ML estimates for possibly hypothetical materials (not first-principles results).

[ML-r²SCAN] SrSbO2Cl in Cmcm: effective LO phonon energy ħω_LO = 42.7 meV
[ML-r²SCAN] AlGaBe3O6 in R3m: effective LO phonon energy ħω_LO = 103.6 meV
[ML-r²SCAN] Dy2La4B2Te3S9 in C2: effective LO phonon energy ħω_LO = 24.6 meV
[ML-r²SCAN] VZnAgO4 in I-4: effective LO phonon energy ħω_LO = 45.1 meV
[ML-r2SCAN+rVV10 and r2SCAN] GaLiCl3 in P2/m: effective LO phonon energy ħω_LO = 33.5 meV
[ML-r²SCAN] SrLaCuTe2S in Cmcm: effective LO phonon energy ħω_LO = 22.4 meV
[ML-r²SCAN] PdCaBaS3 in C2/m: effective LO phonon energy ħω_LO = 27.3 meV
[ML-r²SCAN] C13H14O7 in C2/c: effective LO phonon energy ħω_LO = 52.1 meV
[ML-r²SCAN] PdRb3F5 in P4/mbm: effective LO phonon energy ħω_LO = 23.3 meV
[ML-r²SCAN] Pt3RhAgO8 in P-1: effective LO phonon energy ħω_LO = 44.3 meV
[ML-r²SCAN] Al2LaCaSrB7O17 in P2_1/c: effective LO phonon energy ħω_LO = 62.5 meV
[ML-r²SCAN] strontium nitride in I-42m: effective LO phonon energy ħω_LO = 45.7 meV
[ML-r²SCAN] Nd2W3O12 in C2/c: effective LO phonon energy ħω_LO = 55.1 meV
[ML-r²SCAN] nickel sulfate in P-1: effective LO phonon energy ħω_LO = 69.9 meV
[ML-r²SCAN] Sr8PtSi2O14 in C2: effective LO phonon energy ħω_LO = 42.6 meV
[ML-r²SCAN] Sc2SiO4Se in Pbam: effective LO phonon energy ħω_LO = 58.5 meV